{"compound": "orthorhombic Th2TbNbSb2", "space_group": "#71", "method": "ML-r2SCAN, quasi-harmonic to first order", "mean linear thermal expansion at 300 K by r2SCAN [10⁻⁶/K]": 8.6}
{"compound": "Pb2HfO6", "space_group": "P42/mnm", "system": "(100) surface", "method": "ML-RPBE", "adsorption energy of N by RPBE [eV]": 2.37}